# ML estimates

When AuPt₂Ag₇CaSr₉ in No. 1 is calculated with ML-r2SCAN meta-GGA, the plasma frequency is 3.27 eV.
When Ru₄Ca₃Ge₄ in No. 217 is calculated with ML-r2SCAN meta-GGA, the plasma frequency is 1.82 eV.
When Ca3ScAu2 in Ibam is calculated with ML-r2SCAN meta-GGA, the plasma frequency is 2.47 eV.
We ran ML-r2SCAN meta-GGA on Al₂Nb₄ZrC₃ in No. 166 and found that its plasma frequency is 3.41 eV.
When IrCuAsO₆ in No. 111 is calculated with ML-r2SCAN meta-GGA, the plasma frequency is 1.09 eV.
We ran ML-r2SCAN meta-GGA on Ru₃Zn₂Al₁₀N₉ in No. 71 and found that its plasma frequency is 2.58 eV.
We ran ML-r2SCAN meta-GGA on Pd₄Y₃Ca in No. 225 and found that its plasma frequency is 5.72 eV.
We ran ML-r2SCAN meta-GGA on Au4ZnSn in P4/mmm and found that its plasma frequency is 7.42 eV.